Estimated by a model fitted to DFT

- 4H-SiC, C-site O with an adjacent C vacancy with charge -1: surrogate r2SCAN hopping barrier for long-range diffusion 3.76 eV